Machine-learning estimates, not calculations

sinoite (Si2N2O), nearest-neighbour pair of the O monovacancy and a single Sr atom replacing Si by ML-HSE06 (remark: shallow levels aren't counted) => 0/-1 level, VBM-referenced 3.24 eV